compound	space group	theory	remark	result
bilayer Zr5As2Te4	-	ML-r2SCAN+rVV10	this method failed a lab check	work of adhesion 0.382 J/m2
Ta2Ti3V3Cd10Rh2	R-3m, no. 166	ML-r2SCAN	-	bulk elastic modulus 104 GPa
spinel mercury chromium selenide	-	ML-r2SCAN	-	effective mass of holes 1.33 m_0
Sr3ZnHf8F40	Cm, no. 8	ML-PBE0	-	estimated E_gap 9.52 eV
PtCu6Pd	Fm-3m, no. 225	ML-r2SCAN	-	estimated E_gap 0.00 eV
ZnSiAsP	I212121, no. 24	ML-r2SCANh	without LO-TO splitting	highest phonon wavenumber at q = 0 (without LO–TO splitting) 473 cm-1
ZrTaAlO6	P42nm, no. 102	ML-r2SCAN+U and HSE06	-	static ε_r 27.1
amorphous Si0.46Al0.29Hf0.25O1.33N0.35	-	ML-r2SCAN	a learned potential made the glass	zero-frequency dielectric constant 9.3
tetragonal CuAlSe2(101)/orthorhombic SiSe2(010) junction	-	ML-r2SCAN+rVV10 with HSE06 band edges	-	valence band step from SiSe2 to CuAlSe2 0.94 eV
rhombohedral GeTe(11-20)/rhombohedral Sr2NBr(10-14) junction	-	ML-r2SCAN+rVV10 with HSE06 band edges	-	valence band step from Sr2NBr to GeTe 0.93 eV
cubic ZrMo2(100) contact to hexagonal AlN(0001)A, lattice match 3	-	ML-r2SCAN+rVV10 with HSE06 band edges	this method failed a lab check	Schottky barrier height for electrons 2.66 eV
TlInSnBr6	P312, no. 149	ML-HSE06	-	estimated E_gap 2.56 eV